{"formula": "a-SiO2 with a Lu3Au overlayer", "xc": "ML-r2SCAN meta-GGA", "remark": "a learned potential made the glass", "unrelaxed W_sep [J m-2]": 3.07}
{"formula": "AlP0.875As0.125/Ge on Si0.5Ge0.5(001)", "xc": "ML-HSE06 with spin–orbit coupling", "remark": "this method failed a lab check", "VBM of the first layer relative to the second layer [eV]": -1.59}
{"formula": "monoclinic Ag1 Ge1 Sb1 Se3", "sg": "P21/c", "xc": "ML-r2SCAN+rVV10", "bulk modulus B_0 [GPa]": 25.5}
{"formula": "BAs(110)–TiIr interface", "xc": "ML-r2SCAN with HSE06 band edges", "remark": "this method failed a lab check", "E_c − E_F at the interface [eV]": 1.41}
{"formula": "orthorhombic Au5 Ba1 P3", "sg": "Cmcm", "xc": "ML-r2SCAN meta-GGA", "estimated E_g [eV]": 0.00}
{"formula": "tetragonal Ge1 S4 Tl2 Zn1", "sg": "I-42m", "xc": "ML-r2SCAN+rVV10", "electron band mass [m_0]": 0.40}
{"formula": "orthorhombic ordered Hg0.25Cd0.75Se", "sg": "Pmn21", "case": "Li dopant on a Hg site, Δμ at the growth limit of lowest defect ΔH_f", "xc": "ML-r2SCAN+rVV10 with HSE06 band edges", "remark": "further charges may be stable", "defect formation energy E^f for a mid-gap Fermi level [eV]": 0.32}
{"formula": "GaNi on amorphous ZrO2 with 2 O/nm² between them", "xc": "ML-r2SCAN meta-GGA", "remark": "a learned potential made the glass; this method failed a lab check", "effective work function [eV]": 4.38}
{"formula": "orthorhombic Dy1 Ge1 Pd1", "sg": "Pnma", "xc": "ML-r2SCAN meta-GGA", "shear modulus of elasticity [GPa]": 54}
{"formula": "cubic zirconium", "sg": "Pm-3n", "case": "dilute Sr impurity", "xc": "ML-r2SCAN meta-GGA", "E_sol relative to the pure solute element [eV]": 1.83}
{"formula": "cubic ordered Zr0.125Ti0.875N", "sg": "Fm-3m", "case": "V_N migration, path: the easiest", "xc": "ML-r2SCAN on a learned potential's paths", "E_m [eV]": 3.28}
{"formula": "MgI2·2H2O", "sg": "C2/m", "xc": "ML-r2SCAN+rVV10", "shear modulus of elasticity [GPa]": 7.9}
{"formula": "cubic Mg2Si(110)/orthorhombic InVO4(010) interface", "xc": "ML-r2SCAN+rVV10 with HSE06 band edges", "VBM of the film relative to the substrate [eV]": 3.50}
{"formula": "Ge/Si0.28125Ge0.71875 heterojunction on GaAs(001)", "xc": "ML-HSE06 with spin–orbit coupling", "remark": "this method failed a lab check", "VBM of the first layer relative to the second layer [eV]": 0.21}
{"formula": "tetragonal Hf3 Ra4 S10", "sg": "I4/mmm", "case": "(001) facet, from the bulk band edges", "xc": "ML-HSE06 hybrid DFT", "VBM depth below vacuum [eV]": 4.56}
{"formula": "Na2Y2HfSe6", "sg": "C2/m", "xc": "ML-r2SCAN+rVV10", "enthalpy of formation [eV/atom]": -1.87}